{"formula": "glassy Mo0.56N0.23Al0.21", "xc": "ML-r2SCAN", "remark": "a learned potential made the glass", "ΔE_form [eV per atom]": -0.17}